compound	symmetry	case	method	remark	(+1/0) level relative to the valence band maximum [eV]
TiWN4H2	Pm	vanadium substitutional on H	ML-r2SCAN with HSE06 band edges	further charges may be stable	1.95
CdSiAs2	I-42d	interstitial As	ML-HSE06 hybrid DFT	further charges may be stable	0.84
Sr3SnP3	P21/c	Se(P) center	ML-HSE06 hybrid DFT	further charges may be stable	1.15
Li2CN2	I4/mmm	Cr on Li's site	ML-r2SCAN with HSE06 band edges	further charges may be stable	3.12
Ba3(AsO4)2	R-3m	S(As) center	ML-DD-RSH-CAM	further charges may be stable	6.36
Ba5Pt2O9	P321	Cl(O) center	ML-r2SCAN with HSE06 band edges	further charges may be stable	1.58
Cs2SrNb2O7	C2/m	O(i) center	ML-r2SCAN with HSE06 band edges	further charges may be stable	1.07
K3AlAs2	P-1	Ti(Al) center	ML-DD-RSH-CAM	further charges may be stable	0.76
BeGeN2	I-42d	As(Ge) center	ML-DD-RSH-CAM	further charges may be stable	4.30
Mg4ZrN4	P-1	Co(Zr) center	ML-HSE06 hybrid DFT	further charges may be stable	0.67
LaAgO3	Pbcm	Ir(O) center	ML-HSE06 hybrid DFT	further charges may be stable	1.59
BaGaAlTe4	P4/nbm	Si on Al's site	ML-HSE06 hybrid DFT	further charges may be stable	1.60
InBiAsP	I212121	V(As) center	ML-r2SCAN+rVV10 with HSE06 band edges	further charges may be stable	0.35
ordered Mg0.5Hg0.5Se	P-4m2	Pr(Mg) center	ML-HSE06 hybrid DFT	further charges may be stable; 4f levels left out	1.51
CaCdSe2	Pmn21	Se(i) center	ML-HSE06 hybrid DFT	further charges may be stable	0.39
Li2CdSnS4	I-42m	F(S) center	ML-r2SCAN+rVV10 with HSE06 band edges	further charges may be stable	1.75